A fitted model's guesses for materials that may not exist.

MnCu2Al deposited on α-Ga2O3(0001) was studied in ML-r2SCAN with HSE06 band edges (remark: this method failed a lab check), where its ΦBn equals 0.3 eV.
AgSc2O2(PO4) (P2_12_12_1, orthorhombic) was studied in ML-r2SCAN+rVV10, where its electron effective mass equals 0.9 mₑ.
Within ML-r2SCAN+rVV10, amorphous Mg0.52La0.48O1.063N0.118 (remark: a learned potential made the glass) is found to have a modulus of elasticity of 91 GPa.
MgAl2SnP4(112) (I-4, tetragonal) (from the bulk band edges) was studied in ML-HSE06 hybrid DFT, where its E_vac − E_VBM equals 6.0 eV.